Predictions of a model fitted to DFT for materials that may not exist

With ML-r²SCAN+U, we obtain for orthorhombic Ba1 Fe4 O8 Sr1 (Imm2) a vibrational free energy (600 K) of -72 meV/atom.